A fitted model's guesses.

[ML-HSE06] lead niobium selenide PbNb5Se8 (space group Cc): predicted band-gap energy = 0.0 eV